Throughout this document, values are a machine-learned model's estimates of what the named functional would produce, not calculations or measurements. Some random noise has been added.

In this work, the interfacial work of separation (both surfaces relaxed, impurity retained by the one that binds it more strongly) for Bi(0001) on Ta-terminated Ta2AlC(0001) (211 MAX structure) with 9.8 atoms of chromium per square nanometre where the two meet (remark: not checked against measurements) at the estimated r²SCAN level is 2.4 J/m2.
If estimated HSE06 is used for a B–Nb defect pair (B(i)–Nb(i)) in diamond cubic Si (Fd-3m), the resulting binding energy (positive if they attract) (between neutral defects) is about 2.0 eV.
For the Sn(100)/AlF3(11-20) (rhombohedral trifluoride structure) interface with 4.8 nitrogen atoms per square nanometre (remark: this method failed a lab check: a work of adhesion's change between two substrates), we find the estimated r²SCAN+rVV10 relaxed adhesion energy (work per area to split the interface, minimized over which surface keeps the impurity) to be about 0.5 J/m2.
Method: estimated HSE06; property: pairing energy (neutral defects, energy cost of separating the pair); structure: the As-Ni pair (AsC–NiSi) in 4H-silicon carbide; value: 3.98 eV.
Question: For sulfur occupying one Si site at the YB12/Si(110) interface (remark: an idealized interface), what is the interfacial dopant segregation energy in estimated r²SCAN? Answer: -2.2 eV.
Modelling interstitial Cl next to interstitial Pt in 2H-WSe2 (P63/mmc) with estimated HSE06, one finds that the binding energy (isolated defects minus complex) for neutral defects is 0.70 eV.
The estimated HSE06 data give the E<sub>b</sub> (neutral pair from neutral constituents, positive means attraction) for a Cu interstitial neighboring a W interstitial (Cu<sub>i</sub>–W<sub>i</sub>) in monoclinic gallia as 0.1 eV.
Density functional theory with estimated HSE06 puts the binding energy (neutral pair from neutral constituents, positive = bound) for interstitial N next to interstitial Ru in diamond cubic Si (Fd-3m) at 1.6 eV.
The association energy for neutral defects (energy released on pairing) for interstitial Cl neighboring a Bi-for-As substitution in CuAu-I ordered In₀.₅Ga₀.₅As (atomically ordered alloy), according to estimated HSE06, is -0.06 eV.
